Predictions of a model fitted to DFT for materials that may not exist (not calculations).

Formula  Theory  Remark  Electron barrier [eV]
I4/mmm TiAl3(001) on P63/mmc Al5C3N(0001)  ML-r2SCAN+rVV10 with HSE06 band edges  this method failed a lab check  0.6
α-W(111) on InNbO4(110)  ML-r2SCAN+rVV10 with HSE06 band edges  this method failed a lab check  0.9
ZrAl3(101) on AlSb(110)  ML-r2SCAN+rVV10 with HSE06 band edges  this method failed a lab check  0.9
RuAl(100) on TiPtGe(100)  ML-r2SCAN+rVV10 with HSE06 band edges  this method failed a lab check  1.0
Er(10-11) on NaAlF4(010)  ML-r2SCAN+rVV10 with HSE06 band edges  this method failed a lab check; 4f levels left out  1.1
P-3m1 PtSe2(0001) on Pbca ZnSb(100)  ML-r2SCAN+rVV10 with HSE06 band edges  this method failed a lab check  0.5
Ag(100) on InTaO4(110)  ML-r2SCAN+rVV10 with HSE06 band edges  this method failed a lab check  2.1
MoB(001) on cubic PtS(100)  ML-r2SCAN+rVV10 with HSE06 band edges  this method failed a lab check  0.7
Au(100) on tetragonal GeO2(101), coincidence cell 2  ML-r2SCAN+rVV10 with HSE06 band edges  this method failed a lab check  0.6
Au(100) on NaMgF3(010)  ML-r2SCAN+rVV10 with HSE06 band edges  this method failed a lab check  4.4
TiN(100) on Ba3W2O9(11-20)  ML-r2SCAN+rVV10 with HSE06 band edges  this method failed a lab check  0.7
NdCd(110) on BeSiN2(100)  ML-r2SCAN+rVV10 with HSE06 band edges  this method failed a lab check; 4f levels left out  3.4